| Formula | Space group | Case | Functional | Remark | Result |
|---|---|---|---|---|---|
| calcium niobium carbide Ca2Nb3C | P-1 | - | ML-r2SCAN | - | ΔEf -0.04 eV per atom |
| Rh(100)/ML phosphorene | - | - | ML-r2SCAN+rVV10 | - | ideal work of separation (unrelaxed) 4.76 J/m^2 |
| Cu2Ga2Te3S | C2 | Se on S's site, in the growth that favours it most | ML-r2SCAN+rVV10 with HSE06 band edges | further charges may be stable | formation energy with the Fermi level at midgap -0.03 eV |
| praseodymium indium arsenide Pr9In2As8 | R-3m | - | ML-r2SCAN+rVV10 | - | bulk elastic modulus 70 GPa |
| Pd2PtAu8 intermetallic | C2/m | - | ML-r2SCAN | - | ωp 6.11 eV |
| NbSb/a-HfO2 stack, with 4.5 O/nm² at the interface | - | - | ML-r2SCAN | a learned potential made the glass | work of separation W_sep without relaxation 2.24 J/m^2 |
| LaScO3/PbTiO3 interface on a (001) KTaO3 substrate | - | - | an ML model of a dielectric-dependent hybrid+SOC | this method failed a lab check | band offset VBM(first layer) − VBM(second layer) -1.10 eV |
| lithium hafnium iodide Li2HfI6 | P2_1/c | (001) surface | ML-r2SCAN+rVV10 | - | ionization energy 6.56 eV |
| Zn2Si2Ir10RhW8 | P1 | - | ML-r2SCAN | - | ωp 2.95 eV |
| Ag2Mg2SO6 | C2/m | (001) surface, from the bulk band edges | ML-r2SCAN | - | ionization energy 3.38 eV |
| Tl(0001)/matlockite-structured LaOBr(001) interface | - | - | ML-r2SCAN+rVV10 with HSE06 band edges | - | n-type Schottky barrier 1.00 eV |
| Zr(0001)/ML GeS | - | - | ML-r2SCAN+rVV10 with HSE06 band edges | this method failed a lab check | n-type Schottky barrier 1.31 eV |